Estimated by a model fitted to DFT

| formula | method | remark | result |
|---|---|---|---|
| P42/mnm RuO2(110) on P21/m ZrS3(001) | surrogate r2SCAN+rVV10 | this method failed a lab check: work of separation | interface separation energy 0.31 J/m^2 |
| AgMg (110)/SiC (10−10) (4H structure) interface | surrogate r2SCAN+rVV10 | this method failed its lab check | work of interfacial separation per unit area 2.29 J/m^2 |
| P63/mmc Er(0001) on Immm CsS(010) | surrogate r2SCAN+rVV10 | this method failed a lab check: work of separation | interface separation energy 1.69 J/m^2 |
| MgSe2 (100) [Pa-3] on ZrSe2 (0001) [P-3m1] | surrogate r2SCAN+rVV10 | - | interface separation energy 0.24 J/m^2 |
| Ta2N (0001) [P-31m] on InSb (100) [F-43m] | surrogate r2SCAN+rVV10 | this method failed a lab check: work of separation | interface separation energy 2.75 J/m^2 |
| Pm-3m PaIr3(110) on Pnma SrSnO3(001) | surrogate r2SCAN+rVV10 | this method failed a lab check: work of separation | interface separation energy 2.92 J/m^2 |
| P63mc MoN(10-10) on P63/mmc LaSeF(10-10) | surrogate r2SCAN+rVV10 | this method failed a lab check: work of separation | interface separation energy 1.13 J/m^2 |
| PdGa (110) [P2_13] on Cu (110) [Fm-3m] | surrogate r2SCAN+rVV10 | - | interface separation energy 3.13 J/m^2 |
| Cd (0001)/Si3N4 (0001) (α-silicon nitride structure) interface | surrogate r2SCAN+rVV10 | this method failed its lab check | work of interfacial separation per unit area 0.68 J/m^2 |
| B13C2 (01-12) [R-3m] on NaMgF3 (001) [Pnma] | surrogate r2SCAN+rVV10 | this method failed a lab check: work of separation | interface separation energy 1.63 J/m^2 |
| ZrTe3 (001) [P2_1/m] on BaO2 (001) [I4/mmm] | surrogate r2SCAN+rVV10 | this method failed a lab check: work of separation | interface separation energy 0.4 J/m^2 |
| P63mc AlN(10-10) on Pnma Ca2Sn(001) | surrogate r2SCAN+rVV10 | - | interface separation energy 1.33 J/m^2 |